- Ti3SiO6 in C2, at 300 K: ML-r2SCAN+U lattice component of thermal conductivity (κ_l) 11 W/(m·K)
- TiCr3Cu2F18 in C2, at 300 K: ML-r2SCAN+U lattice component of thermal conductivity (κ_l) 2.5 W/(m·K)
- GeSe in Pnma, temperature: 300 K: ML-r2SCAN+rVV10 lattice component of thermal conductivity (κ_l) 4 W/(m·K)
- ZnV2Te2O10 in P-1, at 300 K: ML-r2SCAN+U lattice component of thermal conductivity (κ_l) 2.9 W/(m·K)
- Mg2SeS in P-4m2, at 300 K: ML-r2SCAN+rVV10 lattice component of thermal conductivity (κ_l) 22 W/(m·K)
- barium manganese antimonide (Ba₂MnSb₂) in Cmc2₁, temperature: 300 K: ML-r2SCAN+rVV10 lattice component of thermal conductivity (κ_l) 1.6 W/(m·K)
- strontium magnesium manganese oxide (SrMg₃Mn₄O₁₂) in Im-3, temperature: 300 K: ML-r2SCAN+U lattice component of thermal conductivity (κ_l) 9 W/(m·K)
- CuGaBr4 in P-42c, at 300 K: ML-r2SCAN meta-GGA lattice component of thermal conductivity (κ_l) 0.7 W/(m·K)
- Ca₂NCl in R-3m, temperature: 300 K: ML-r2SCAN meta-GGA lattice component of thermal conductivity (κ_l) 7 W/(m·K)
- copper zinc molybdenum oxide (CuZnMoO₅) in P-1, temperature: 300 K: ML-r2SCAN+U lattice component of thermal conductivity (κ_l) 2.3 W/(m·K)
- cesium yttrium oxide (Cs₅YO₄) in Pmmn, temperature: 300 K: ML-r2SCAN meta-GGA lattice component of thermal conductivity (κ_l) 0.8 W/(m·K)
- MgCdGe₂P₄ in I-4, temperature: 300 K: ML-r2SCAN meta-GGA lattice component of thermal conductivity (κ_l) 14 W/(m·K)